# Surrogate-model predictions for materials that may not exist (not simulated directly)

Task: estimate the ML-r2SCAN with HSE06's shift result for a-Al0.52Hf0.48O0.196N1.029 (remark: a learned potential made the glass; this method failed a lab check).
Answer: predicted Tauc gap 3.29 eV

Q: What does ML-r2SCAN with HSE06's shift give for a-Ga22Si27Se51 (remark: a learned potential made the glass; this method failed a lab check)?
A: The predicted Tauc gap is 1.89 eV.

Q: What does ML-r2SCAN with HSE06's shift give for amorphous 60MgO·40ZrO2 (remark: a learned potential made the glass; this method failed a lab check)?
A: The predicted Tauc gap is 5.29 eV.

Q: What does ML-r2SCAN with HSE06's shift give for a-Hf0.58Zr0.27Al0.1Si0.05O1.323N0.418 (remark: a learned potential made the glass; this method failed a lab check)?
A: The predicted Tauc gap is 3.78 eV.

Q: What does ML-r2SCAN with HSE06's shift give for amorphous 61.3Ta2O5·38.7SrO (remark: a learned potential made the glass; this method failed a lab check)?
A: The predicted Tauc gap is 4.80 eV.

Q: What does ML-r2SCAN with HSE06's shift give for amorphous 63SiO2·26Y2O3·11B2O3 (remark: a learned potential made the glass; this method failed a lab check)?
A: The predicted Tauc gap is 6.46 eV.

Q: What does ML-r2SCAN with HSE06's shift give for amorphous 43.8Ga2O3·43.8SiO2·12.5Al2O3 (remark: a learned potential made the glass; this method failed a lab check)?
A: The predicted Tauc gap is 4.20 eV.

Task: estimate the ML-r2SCAN with HSE06's shift result for amorphous 44ZnO·34WO3·22SrO (remark: a learned potential made the glass; this method failed a lab check).
Answer: predicted Tauc gap 4.26 eV

Q: What does ML-r2SCAN with HSE06's shift give for amorphous Mg67Si33 oxynitride with 41% N (remark: a learned potential made the glass; this method failed a lab check)?
A: The predicted Tauc gap is 4.10 eV.

Task: estimate the ML-r2SCAN with HSE06's shift result for a-K0.81Y0.12Si0.07O0.475N0.167 (remark: a learned potential made the glass; this method failed a lab check).
Answer: predicted Tauc gap 2.46 eV

Q: What does ML-r2SCAN with HSE06's shift give for amorphous Hf68Si32 oxynitride with 50% N (remark: a learned potential made the glass; this method failed a lab check)?
A: The predicted Tauc gap is 3.61 eV.

Q: What does ML-r2SCAN with HSE06's shift give for amorphous 57.5B2O3·42.5SiO2 (remark: a learned potential made the glass; this method failed a lab check)?
A: The predicted Tauc gap is 8.08 eV.

Q: What does ML-r2SCAN with HSE06's shift give for amorphous Ge44Sn24W17Ga15 oxide (remark: a learned potential made the glass; this method failed a lab check)?
A: The predicted Tauc gap is 4.04 eV.

Task: estimate the ML-r2SCAN with HSE06's shift result for amorphous Sb20Si10Ge70 (remark: a learned potential made the glass; this method failed a lab check).
Answer: predicted Tauc gap 0.39 eV

Q: What does ML-r2SCAN with HSE06's shift give for a-Sb18Te13Se69 (remark: a learned potential made the glass; this method failed a lab check)?
A: The predicted Tauc gap is 1.07 eV.

Q: What does ML-r2SCAN with HSE06's shift give for amorphous As44Sb26Te30 (remark: a learned potential made the glass; this method failed a lab check)?
A: The predicted Tauc gap is 0.50 eV.

Task: estimate the ML-r2SCAN with HSE06's shift result for a-Si21Sb26Se53 (remark: a learned potential made the glass; this method failed a lab check).
Answer: predicted Tauc gap 1.30 eV

Q: What does ML-r2SCAN with HSE06's shift give for amorphous S46Si16Sb6Se32 (remark: a learned potential made the glass; this method failed a lab check)?
A: The predicted Tauc gap is 1.95 eV.

Task: estimate the ML-r2SCAN with HSE06's shift result for amorphous Ge51Te49 (remark: a learned potential made the glass; this method failed a lab check).
Answer: predicted Tauc gap 0.34 eV

Q: What does ML-r2SCAN with HSE06's shift give for a-Ga9Te91 (remark: a learned potential made the glass; this method failed a lab check)?
A: The predicted Tauc gap is 0.54 eV.

Q: What does ML-r2SCAN with HSE06's shift give for amorphous Si76Hf17La7 oxynitride with 53% N (remark: a learned potential made the glass; this method failed a lab check)?
A: The predicted Tauc gap is 4.22 eV.

Q: What does ML-r2SCAN with HSE06's shift give for a-Y34Te28Se32S6 (remark: a learned potential made the glass; this method failed a lab check)?
A: The predicted Tauc gap is 1.75 eV.

Task: estimate the ML-r2SCAN with HSE06's shift result for amorphous 64.1Ta2O5·29.1HfO2·6.8Nb2O5 (remark: a learned potential made the glass; this method failed a lab check).
Answer: predicted Tauc gap 4.58 eV

Q: What does ML-r2SCAN with HSE06's shift give for amorphous Nb43Ta33Hf24 oxide (remark: a learned potential made the glass; this method failed a lab check)?
A: The predicted Tauc gap is 4.35 eV.